Machine-learning estimates, not calculations

formula  functional  remark  work of separation [J/m²]
fcc Pt(111) covered by orthorhombic FeAl<sub>6</sub>(001)  ML-predicted r2SCAN+rVV10  -  4.89
P63mc GaN(10-10) on Pbcn Rh2O3(100)  ML-predicted r2SCAN+rVV10  -  2.23
P63/mmc Ru(10-11) on R-3c Fe2O3(01-12)  ML-predicted r2SCAN+rVV10  this method failed a lab check: work of separation  2.22
Im-3m Na(100) on I-42d MgSiAs2(110)  ML-predicted r2SCAN+rVV10  this method failed a lab check: work of separation  1.03
cubic MgAu(110) covered by L12 NbIr<sub>3</sub>(100)  ML-predicted r2SCAN+rVV10  -  3.4
1:2 ordered perovskite Ba<sub>3</sub>MgNb<sub>2</sub>O<sub>9</sub>(10-12) covered by tetragonal Cu<sub>2</sub>ZnGeSe<sub>4</sub>(101)  ML-predicted r2SCAN+rVV10  -  0.97
BaSnF6 (10-10) (R-3)/Ga2O3 (01-12) (R-3c) junction  ML-predicted r2SCAN+rVV10  -  0.72
perovskite CaSnO<sub>3</sub>(100) covered by tetragonal TiAl(110)  ML-predicted r2SCAN+rVV10  this method failed a lab check: work of separation  3.07
hexagonal PtSn(10-11) covered by fcc Pt(100)  ML-predicted r2SCAN+rVV10  -  3.49
tetragonal Zr<sub>5</sub>Te<sub>4</sub>(110) covered by tetragonal ZrH<sub>2</sub>(101)  ML-predicted r2SCAN+rVV10  -  1.14
tetragonal Ba<sub>3</sub>SiO<sub>5</sub>(112) covered by hexagonal V<sub>2</sub>AlC(0001)  ML-predicted r2SCAN+rVV10  this method failed a lab check: work of separation  0.84
Pm-3m Ti3InN(100) on P4/mmm BaNb4O6(100)  ML-predicted r2SCAN+rVV10  -  4.74
cubic Cu<sub>3</sub>VS<sub>4</sub>(100) covered by tetragonal Pd<sub>4</sub>Se(001)  ML-predicted r2SCAN+rVV10  this method failed a lab check: work of separation  1.88
cubic Ni<sub>3</sub>Ge(100) covered by tetragonal Nb<sub>4</sub>N<sub>5</sub>(100)  ML-predicted r2SCAN+rVV10  -  3.37
tetragonal TlInTe<sub>2</sub>(110) covered by cubic YPt<sub>3</sub>(110)  ML-predicted r2SCAN+rVV10  this method failed a lab check: work of separation  2.45
tetragonal AgIn<sub>5</sub>Se<sub>8</sub>(001) covered by cubic ScF<sub>3</sub>(100)  ML-predicted r2SCAN+rVV10  -  0.32